Properties predicted by machine learning (not calculations).

compound & space group & functional & remark & result \\
\hline
a-Si0.7Sb0.3O2.15/InAs stack & - & ML-r2SCAN with hybrid band edges & a learned potential made the glass; this method failed a lab check & band offset CBM(Si0.7Sb0.3O2.15) − CBM(InAs) 3.0 eV \\
cubic HfTi2Mn & F-43m, cubic & ML-r2SCAN meta-GGA & - & bare plasma frequency ωpl 3.8 eV \\